Surrogate-model predictions

We ran ML-estimated r²SCAN+rVV10 on Im-3m Mo(110) on C2/m TaAs2(20-1) and found that its work of separation is 3.48 J/m².

We ran ML-estimated r²SCAN+rVV10 on the Hf(0001)/MgCO₃(101̄4) (calcite structure) interface (remark: this method failed a lab check: a work of adhesion's change between two substrates) and found that its work of separation is 0.91 J/m².

We ran ML-estimated r²SCAN+rVV10 on a film of AuSn(101̄0) on BaMg₂P₂(0001) (remark: this method failed a lab check: work of separation) and found that its work of separation is 0.91 J/m².

When a film of Zr₅Al₃C(0001) on WN(101̄0) is calculated with ML-estimated r²SCAN+rVV10, the work of separation is 2.78 J/m².

When a film of WN(0001) on ferroelectric orthorhombic HfO₂(210) is calculated with ML-estimated r²SCAN+rVV10 (remark: this method failed a lab check: work of separation), the work of separation is 2.12 J/m².

When a film of Cu(100) on Sc₂O₃(100) is calculated with ML-estimated r²SCAN+rVV10 (remark: this method failed a lab check: work of separation), the work of separation is 1.15 J/m².

We ran ML-estimated r²SCAN+rVV10 on a film of Y₃GaO₆(110) on BaMg₂P₂(101̄1) and found that its work of separation is 1.03 J/m².

When a film of Zr₃Te(110) on SrHg(100) is calculated with ML-estimated r²SCAN+rVV10, the work of separation is 2.49 J/m².

When a film of ThP(100) on IrO₂(110) is calculated with ML-estimated r²SCAN+rVV10, the work of separation is 3.46 J/m².

We ran ML-estimated r²SCAN+rVV10 on Zn(0001) on WB(110) (α-MoB structure) (remark: this method has passed no lab check, and failed one on pairs that react) and found that its work of separation is 2.14 J/m².

When CuZn(110) on LiYF4(101) (scheelite structure) is calculated with ML-estimated r²SCAN+rVV10 (remark: this method failed a lab check: a work of adhesion's change between two substrates), the work of separation is 0.38 J/m².

We ran ML-estimated r²SCAN+rVV10 on P-6m2 LiPd(0001) on I4/mcm Zr2Si(001) and found that its work of separation is 3.9 J/m².

We ran ML-estimated r²SCAN+rVV10 on a film of NbC(100) on TaO₂(100) and found that its work of separation is 0.84 J/m².

We ran ML-estimated r²SCAN+rVV10 on a film of cubic GeTe(110) on Sr₃BiN(110) and found that its work of separation is 0.8 J/m².

We ran ML-estimated r²SCAN+rVV10 on a film of ZnAs(001) on monoclinic Ga₂O₃(100) and found that its work of separation is 0.48 J/m².

When Pnma Ir3Si4(100) on Fm-3m TiN(100) is calculated with ML-estimated r²SCAN+rVV10, the work of separation is 1.99 J/m².

When a film of ZrB₂(101̄1) on Ti(101̄0) is calculated with ML-estimated r²SCAN+rVV10, the work of separation is 4.29 J/m².

We ran ML-estimated r²SCAN+rVV10 on a film of W₅Si₃(100) on ThGe(100) and found that its work of separation is 2.29 J/m².

We ran ML-estimated r²SCAN+rVV10 on a film of RbTmS₂(0001) on Pr₂O₂Te(101) and found that its work of separation is 0.99 J/m².

We ran ML-estimated r²SCAN+rVV10 on I41md NbP(001) on Pbca HfO2(001) (remark: this method failed a lab check: work of separation) and found that its work of separation is 2.36 J/m².

When P6/mmm CoSn(10-10) on R32 Ni3Se2(10-11) is calculated with ML-estimated r²SCAN+rVV10, the work of separation is 1.85 J/m².

We ran ML-estimated r²SCAN+rVV10 on Fm-3m Rh2P(111) on I4/mmm Gd2BiO2(101) and found that its work of separation is 1.61 J/m².

When a film of InSb(111)A on SnS(100) is calculated with ML-estimated r²SCAN+rVV10, the work of separation is 0.43 J/m².

When a film of CoPt(101) on Al₂Ge₂O₇(110) is calculated with ML-estimated r²SCAN+rVV10 (remark: this method failed a lab check: work of separation), the work of separation is 0.86 J/m².

When a film of Co₂MnSi(110) on CdF₂(110) is calculated with ML-estimated r²SCAN+rVV10 (remark: this method failed a lab check: work of separation), the work of separation is 1.34 J/m².

When a film of Cu(110) on In₂O₃(110) is calculated with ML-estimated r²SCAN+rVV10 (remark: this method failed a lab check: work of separation), the work of separation is 2.1 J/m².

We ran ML-estimated r²SCAN+rVV10 on P63/mmc MoSe2(0001) on Fm-3m BaS(100) and found that its work of separation is 0.35 J/m².

We ran ML-estimated r²SCAN+rVV10 on C2/c LaNbO4(110) on P-3m1 CaMg2As2(10-11) and found that its work of separation is 0.83 J/m².

When C2/m Nb2Se(001) on R-3m RbNdS2(0001) is calculated with ML-estimated r²SCAN+rVV10 (remark: this method failed a lab check: work of separation), the work of separation is 0.27 J/m².

When I4/mmm Hf3Te2(001) on P-6m2 MoC(10-11) is calculated with ML-estimated r²SCAN+rVV10, the work of separation is 1.22 J/m².

When a film of RuB₂(001) on PtSn₂(111) is calculated with ML-estimated r²SCAN+rVV10, the work of separation is 2.5 J/m².

When a film of RuB₂(110) on PrScO₃(100) is calculated with ML-estimated r²SCAN+rVV10 (remark: this method failed a lab check: work of separation), the work of separation is 2.04 J/m².